According to ML-r²SCAN, the vanadium zinc chromium nitride V9ZnCrN5 (space group P3m1) has a shear modulus of 129 GPa.
According to ML-r2SCAN+rVV10, K3Rb3Tl3InCl12 (space group P2_1/c) has a hole mass of 3.6 m_e.
According to ML-r²SCAN, Y3Nb2O8F3 (space group Imma) has a hole mass of 2.00 m_e.
According to ML-r²SCAN, the W–GaSb(110) interface has an interface energy of 1.79 J/m².
At the ML-r2SCAN+U+rVV10 level, N2S3Cl (space group Pbca) shows a hole mass of 3.8 m_e.
According to ML-r²SCAN, the barium lutetium oxide Ba3Lu2O6 (space group I4/mmm) has a static dielectric constant of 24.1.
At the ML-r²SCAN level, a pair of C_N and N_C antisite defects in Y6CO3N2 (space group C2/m) (charge: 0) shows an energy to exchange two nearby atoms of 0.03 eV.
According to ML-r2SCAN+rVV10, quasi-harmonic to first order, ZnIn2GeAs4 (space group I-42m) has a mean linear thermal expansion at 300 K by r2SCAN of 6.2 10⁻⁶/K.
According to ML-r2SCAN+rVV10 with HSE06 band edges, R-3m CuRhO2(01-12) on R-3m Bi2Te2Se(0001) has a valence offset (film less substrate) of -0.17 eV.
According to ML-r²SCAN, the (10-11) face of yttrium copper iodide Y7CuI12 (space group R-3) has a work function of 3.44 eV.
At the ML-r2SCAN+rVV10 with HSE06 band edges level, Sm on Cd's site in MgCdGe2As4 (space group I-4) (remark: further charges may be stable; 4f levels left out) shows a transition level above valence band (+1/0) of 1.06 eV.
At the ML-r2SCAN+rVV10 level, SiGe3S8 (space group Pbam) (at 300 K) shows an isotopically pure lattice thermal conductivity of 9.0 W/(m K).